Surrogate-model predictions for known or invented materials:

formula & theory & remark & interfacial cleavage energy [J/m²] \\
\hline
Ir(111)/Al-terminated V2AlC(0001) (211 MAX structure) interface & ML-r2SCAN+rVV10 & this method failed a lab check & 4.94 \\
CuAu(101)/HfSi(210) (FeB structure) interface & ML-r2SCAN+rVV10 & this method failed a lab check & 2.72 \\
Ni(001)/Si2N2O(110) (sinoite structure) interface & ML-r2SCAN+rVV10 & this method failed a lab check & 2.31 \\
In(101)/IrO2(110) (rutile structure) interface & ML-r2SCAN+rVV10 & this method failed a lab check & 2.40 \\
In(101) on Ti2N(101) (anti-rutile structure) & ML-r2SCAN+rVV10 & this method failed a lab check & 2.33 \\
Cu(001)/BaF2(111) (fluorite structure) interface & ML-r2SCAN+rVV10 & this method failed a lab check & 0.51 \\
Ir(111)/CaTiO3(100) (orthorhombic perovskite structure) interface & ML-r2SCAN+rVV10 & this method failed a lab check & 1.12 \\
RuAl(110)/Ti-terminated Ti2AlN(0001) (211 MAX structure) interface & ML-r2SCAN+rVV10 & this method failed a lab check & 5.35 \\
Co(0001)/AlN(11−20) (wurtzite structure) interface & ML-r2SCAN+rVV10 & this method failed a lab check & 2.15 \\
RuAl(110)/VN(110) (rock salt structure) interface & ML-r2SCAN+rVV10 & this method failed a lab check & 3.77 \\
NiAl(110) on LaScO3(010) (orthorhombic perovskite structure) & ML-r2SCAN+rVV10 & this method failed a lab check & 1.48 \\
RuAl(110)/ZnWO4(010) (wolframite structure) interface & ML-r2SCAN+rVV10 & this method failed a lab check & 1.14 \\